triclinic PbCu2(SeO3)3 (space group P-1, no. 2) by ML-HSE06 hybrid DFT => electronic permittivity 3.81
monoclinic C10H10B2N4 (space group P21/m, no. 11) by ML-HSE06 hybrid DFT => electronic permittivity 2.80
rhombohedral AgSmTe2 (space group R-3m, no. 166) by ML-HSE06 hybrid DFT => electronic permittivity 9.4
rhombohedral BiCuP2S6 (space group R-3, no. 148) by ML-HSE06, on the structure from r2SCAN+rVV10 => electronic permittivity in HSE06 6.69
monoclinic C10H8Cu2N8 (space group P21/c, no. 14) by ML-r2SCAN meta-GGA => electronic permittivity by r2SCAN 3.40
trigonal Ba6Sr4V6O25 (space group P3, no. 143) by ML-r2SCAN meta-GGA => electronic permittivity 3.59
rhombohedral ThMo6Se6S2 (space group R-3, no. 148) by ML-r2SCAN meta-GGA => electronic permittivity by r2SCAN 15.5
triclinic K2CaV2O7 (space group P-1, no. 2) by ML-r2SCAN meta-GGA => electronic permittivity 2.96
orthorhombic Ca4SbNTe (space group Cmcm, no. 63) by ML-r2SCAN and r2SCAN+rVV10 => electronic permittivity 7.22
monoclinic SiTeO4 (space group P21/m, no. 11) by ML-r2SCANh => electronic permittivity 3.32
rhombohedral Ba3YAl4Ge2Sb7 (space group R3m, no. 160) by ML-HSE06 hybrid DFT => electronic permittivity 13.3
orthorhombic Rb2BeSe2 (space group Ibam, no. 72) by ML-r2SCAN+rVV10 and HSE06 => electronic permittivity 3.81
K2Ti2Sn2O7 (space group P-3m1) by ML-r2SCANh => electronic permittivity 3.67
rhombohedral Fr4Bi2MgI12 (space group R-3m, no. 166) by ML-HSE06 hybrid DFT => electronic permittivity 4.38
CsAsF4 (space group P21) by ML-r2SCAN meta-GGA => electronic permittivity 2.18
tetragonal AgInGeS4 (space group I-4, no. 82) by ML-r2SCAN meta-GGA => electronic permittivity 5.79